A fitted model's guesses:

We ran ML-r²SCAN+rVV10 on Ga2MgTe4 (space group C2/m) (remark: without LO-TO splitting) and found that its highest phonon wavenumber at q = 0 (without LO–TO splitting) is 261 cm⁻¹.

We ran ML-r²SCAN+U on CoO5ScZr (space group P2_1) and found that its modulus of rigidity (G) is 83 GPa.